# ML estimates for known or invented materials

## Sc6CoSn2 in P-62m
ML-r²SCAN results
estimated band gap Eg: 0.00 eV

## Ba2WO4(O2) in P21/c
ML-r²SCAN+rVV10 results
estimated band gap Eg: 2.99 eV